Machine-learning estimates, not calculations

With ML-estimated r2SCAN+rVV10, we obtain for P42/mnm Ti2N(110) on P6222 TaGe2(10-10) an ideal work of separation of 3.9 J m⁻². With ML-estimated r2SCAN+rVV10, we obtain for a film of SnTe (100) [Fm-3m] on CaO (100) [Fm-3m] an ideal work of separation of 0.43 J m⁻². With ML-estimated r2SCAN+rVV10, we obtain for P6/mmm NbAu2(11-20) on Fm-3m Ir2P(110) an ideal work of separation of 3.71 J m⁻². Calculations on a film of TeO2 (101) [P41212] on NiF2 (100) [P42/mnm] with ML-estimated r2SCAN+rVV10 yield an ideal work of separation of 0.55 J m⁻². With ML-estimated r2SCAN+rVV10, we obtain for a film of Pt (110) [Fm-3m] on LaCuO3 (01-12) [R-3c] an ideal work of separation of 3.01 J m⁻². With ML-estimated r2SCAN+rVV10, we obtain for a film of Pt (100) [Fm-3m] on Nb6C5 (021) [C2/m] an ideal work of separation of 4.13 J m⁻². With ML-estimated r2SCAN+rVV10, we obtain for a film of LiBr (100) [Fm-3m] on Zn2V2O7 (021) [C2/m] an ideal work of separation of 0.38 J m⁻². With ML-estimated r2SCAN+rVV10, we obtain for a film of HoTe (100) [Fm-3m] on PtSi (011) [Pnma] an ideal work of separation of 1.63 J m⁻². With ML-estimated r2SCAN+rVV10, we obtain for Ga (010) in contact with quartz-structured GeO2 (0001) (remark: this method failed a lab check: a work of adhesion's change between two substrates) an ideal work of separation of 0.3 J m⁻². With ML-estimated r2SCAN+rVV10, we obtain for Ag (111) in contact with WSi-terminated W5Si3 (110) (remark: this method has passed no lab check, and failed one on pairs that react) an ideal work of separation of 2.81 J m⁻². With ML-estimated r2SCAN+rVV10, we obtain for Fe (110) in contact with rock salt-structured TaN (110) (remark: this method has passed no lab check, and failed one on pairs that react) an ideal work of separation of 4.22 J m⁻². Calculations on a film of CoGe (001) [C2/m] on Mo2GaC (0001) [P63/mmc] with ML-estimated r2SCAN+rVV10 yield an ideal work of separation of 4.38 J m⁻². Calculations on a film of MnO (100) [Fm-3m] on PtGeSe (010) [Pca21] with ML-estimated r2SCAN+rVV10 yield an ideal work of separation of 0.76 J m⁻². Calculations on a film of PdF4 (100) [Fdd2] on Nb2O5 (100) [C2/c] with ML-estimated r2SCAN+rVV10 yield an ideal work of separation of 0.91 J m⁻². With ML-estimated r2SCAN+rVV10, we obtain for a film of Nb5B6 (010) [Cmmm] on Na2O (111) [Fm-3m] (remark: this method failed a lab check: work of separation) an ideal work of separation of 1.53 J m⁻². Calculations on a film of Ni3Se2 (11-20) [R32] on Sr (0001) [P63/mmc] with ML-estimated r2SCAN+rVV10 yield an ideal work of separation of 2.05 J m⁻². Calculations on a film of ZrTe (10-11) [P-6m2] on NiSi3P4 (101) [I-42m] with ML-estimated r2SCAN+rVV10 (remark: this method failed a lab check: work of separation) yield an ideal work of separation of 2.31 J m⁻². With ML-estimated r2SCAN+rVV10, we obtain for a film of NbAu2 (10-10) [P6/mmm] on PdGe (101) [Pnma] an ideal work of separation of 3.6 J m⁻². Calculations on a film of Ag (111) [Fm-3m] on Ni3Ge (110) [Pm-3m] with ML-estimated r2SCAN+rVV10 yield an ideal work of separation of 3.03 J m⁻². With ML-estimated r2SCAN+rVV10, we obtain for a film of Ti2AlN (10-10) [P63/mmc] on NiSb2 (101) [Pnnm] an ideal work of separation of 1.49 J m⁻². Calculations on Pm-3m RbAu(110) on P3121 BaZnO2(10-12) with ML-estimated r2SCAN+rVV10 yield an ideal work of separation of 0.77 J m⁻². Calculations on a film of NbRu (101) [P4/mmm] on ZnSiO3 (110) [C2/c] with ML-estimated r2SCAN+rVV10 (remark: this method failed a lab check: work of separation) yield an ideal work of separation of 2.25 J m⁻². With ML-estimated r2SCAN+rVV10, we obtain for a film of Fe4N (100) [Pm-3m] on Sm2O2Se (01-11) [P-3m1] (remark: this method failed a lab check: work of separation) an ideal work of separation of 2.16 J m⁻². With ML-estimated r2SCAN+rVV10, we obtain for a film of TiB (001) [Pnma] on YH2 (110) [Fm-3m] an ideal work of separation of 2.07 J m⁻². Calculations on I-42m Cu2ZnGeS4(001) on Pnma BaI2(100) with ML-estimated r2SCAN+rVV10 yield an ideal work of separation of 0.33 J m⁻². Calculations on a film of YSi (111) [Cmcm] on ThCu2P2 (0001) [P-3m1] with ML-estimated r2SCAN+rVV10 (remark: this method failed a lab check: work of separation) yield an ideal work of separation of 1.71 J m⁻². With ML-estimated r2SCAN+rVV10, we obtain for P-3m1 Sc2C(0001) on Pm-3m TbZn(100) an ideal work of separation of 2.32 J m⁻². Calculations on Ru(0001) on ZnGa2O4(001) (spinel structure) with ML-estimated r2SCAN+rVV10 (remark: this method failed a lab check: a work of adhesion's change between two substrates) yield an ideal work of separation of 1.59 J m⁻². Calculations on Pm-3m AuZn(111) on Cmcm SrSn(010) with ML-estimated r2SCAN+rVV10 yield an ideal work of separation of 1.61 J m⁻². With ML-estimated r2SCAN+rVV10, we obtain for a film of Rh (111) [Fm-3m] on In2Ge2O7 (010) [C2/m] (remark: this method failed a lab check: work of separation) an ideal work of separation of 1.61 J m⁻². With ML-estimated r2SCAN+rVV10, we obtain for a film of Nd2O3 (0001) [P-3m1] on Cu2HgSiSe4 (010) [Pmn21] an ideal work of separation of 0.73 J m⁻². Calculations on Fd-3m NdMg2(110) on Im-3m W(110) with ML-estimated r2SCAN+rVV10 yield an ideal work of separation of 3.13 J m⁻².